amorphous Ge11Si18As10Se61 by ML-HSE06 (remark: a learned potential made the glass) → estimated gap without tail states 2.5 eV
amorphous GeAsSbTeSe (atomic ratio Ge:As:Sb:Te:Se = 17:22:10:40:11) by ML-HSE06 (remark: a learned potential made the glass) → estimated gap without tail states 1.4 eV
amorphous Si17.2La11.7Y7.7O63.4 by ML-HSE06 (remark: a learned potential made the glass) → estimated gap with tail states 5.7 eV
amorphous Sr61As36Ti3 oxide by ML-HSE06 (remark: a learned potential made the glass) → estimated gap with tail states 4.6 eV
amorphous GaSbTeSe (atomic ratio Ga:Sb:Te:Se = 24:35:31:10) by ML-HSE06 (remark: a learned potential made the glass) → estimated gap without tail states 1.5 eV
amorphous Al54Si39Y7 oxide by ML-HSE06 (remark: a learned potential made the glass) → estimated gap with tail states 5.6 eV
amorphous GeSbTe (atomic ratio Ge:Sb:Te = 20:14:66) by ML-r²SCAN+D3 (remark: a learned potential made the glass) → estimated gap without tail states 0.9 eV
amorphous As46Te54 by ML-HSE06 (remark: a learned potential made the glass) → estimated gap without tail states 1.3 eV